ML estimates (not calculations):

* CoYSi (P6$_{3}$/mmc, hexagonal), (10$\bar{1}$3) surface: ML-r2SCAN meta-GGA workfunction 3.53 eV
* AlAsO4 (I41/a): ML-r2SCANh static relative permittivity 9.9
* amorphous Si$_{31}$As$_{31}$S$_{38}$ (at.%): ML-r2SCAN+D3 (remark: a learned potential made the glass) formation energy -0.28 eV/atom
* Sn(110)/rhombohedral BaTiO$_{3}$(11$\bar{2}$0) stack: ML-r2SCAN+rVV10 (remark: this method failed a lab check) work of interfacial separation 0.75 J/m^2